Approximate values from a learned model for possibly hypothetical materials (not simulated directly)

Crystal	Theory	ΦBn [eV]
beryllium oxide (10−10) (wurtzite structure) covered by rhenium(0001)	ML-r2SCAN+rVV10 with HSE06 band edges	5.4